{"compound": "Re2Al3", "space_group": "P4/nmm", "method": "ML-r2SCAN", "shear modulus [GPa]": 117}
{"compound": "ZrPd3/AlGaSb2(001) contact", "method": "ML-r2SCAN", "interface energy [J/m²]": 0.68}
{"compound": "In0.1875Al0.75Ga0.0625As–In0.625Ga0.375As0.5P0.5 heterointerface on GaAs(001)", "method": "ML-HSE06 + spin-orbit coupling", "remark": "this method failed a lab check", "electron barrier from the first layer into the second [eV]": -0.44}
{"compound": "SrGd2O4", "space_group": "Pbcn", "system": "substitutional Be on the Gd site (BeGd)", "method": "ML-HSE06", "remark": "further charges may be stable", "transition level above valence band (0/-1) [eV]": 0.97}
{"compound": "SnGe4Te5", "space_group": "Cm", "system": "Te vacancy, in the growth that favours it most", "method": "ML-r2SCAN+rVV10 with HSE06 band edges", "remark": "further charges may be stable", "formation energy with Fermi level in mid gap [eV]": 1.72}
{"compound": "Ca2TaN3", "space_group": "C2/c", "system": "(001) surface, from the bulk band edges", "method": "ML-HSE06", "ionization energy [eV]": 4.96}
{"compound": "CsCu4Ga4", "space_group": "I4/m", "system": "(110) surface", "method": "ML-r2SCAN", "work function [eV]": 2.16}
{"compound": "SrScO2Br(130) surface", "space_group": "Cmcm", "system": "from the bulk band edges", "method": "ML-r2SCAN", "ionization energy [eV]": 5.38}
{"compound": "crystalline OsHf on amorphous SiO2", "method": "ML-r2SCAN", "remark": "a learned potential made the glass; this method failed a lab check", "effective work function [eV]": 3.80}
{"compound": "LaHf3N4", "space_group": "R-3m", "method": "ML-r2SCAN, quasi-harmonic to first order", "mean linear thermal expansion at 300 K by r2SCAN [10⁻⁶/K]": 6.9}
{"compound": "Y3Np3Sc2Te8", "space_group": "Pmn21", "method": "ML-r2SCAN+rVV10", "energy of formation [eV/atom]": -1.42}
{"compound": "pyrochlore erbium stannate", "method": "ML-r2SCAN+rVV10", "hole mass [m_e]": 1.70}
{"compound": "CuRuF6", "space_group": "P-1", "method": "ML-r2SCAN", "predicted band gap [eV]": 0.35}
{"compound": "In0.0625Al0.5Ga0.4375As0.1875Sb0.8125–Hg0.375Zn0.625S0.0625Se0.9375 heterointerface on GaSb(110)", "method": "ML-HSE06 + spin-orbit coupling", "remark": "this method failed a lab check", "electron barrier from the first layer into the second [eV]": -1.22}
{"compound": "RbH3P2O6(110) surface", "space_group": "P-1", "method": "ML-r2SCAN+rVV10", "surface energy [J/m2]": 0.28}
{"compound": "Ba3KBiO6", "space_group": "R-3c", "system": "300 K", "method": "ML-r2SCAN", "isotopically pure lattice thermal conductivity [W/(m K)]": 2.68}